# A fitted model's guesses (not simulated directly)

monoclinic AuMg3Sr2 in Cm, #8
functional: ML-r2SCAN
B/G: 2.36

cubic Sn12Ag4Sr in Im-3, #204
functional: ML-r2SCAN
optical reflectivity R at 450 nm: 71.6 %